Calculated results with some random noise added

[approximate hybrid DFT (HSE06)] monoclinic HfO2 (P21/c), F on O's site next to Sc on Hf's site: (0/-) charge transition level below the CBM = -0.02 eV